{"compound": "Rb2CdGe", "space_group": "Cmcm", "method": "ML-r2SCAN meta-GGA", "crystal binding energy relative to isolated atoms [eV atom⁻¹]": 1.76}
{"compound": "MgPtP", "space_group": "P4/nmm", "method": "ML-r2SCAN meta-GGA", "worst-axis ρ_0λ [×10⁻¹⁶ Ω m²]": 20.1}
{"compound": "TbNiGa2", "space_group": "Cmcm", "method": "ML-r2SCAN meta-GGA", "average acoustic velocity [km/s]": 2.86}
{"compound": "SrCu4Ge2", "space_group": "Cmmm", "method": "ML-r2SCAN meta-GGA", "d ln μ/d ln V of the magnetic moment μ": 0.44}